{"compound": "Ho3AuO", "space_group": "I4/mcm", "system": "(211) slab", "method": "ML-r2SCAN meta-GGA", "surface energy σ [J m-2]": 1.34}
{"compound": "LiCu2P2", "space_group": "I4/mmm", "system": "(101) surface", "method": "ML-r2SCAN meta-GGA", "surface energy σ [J m-2]": 0.70}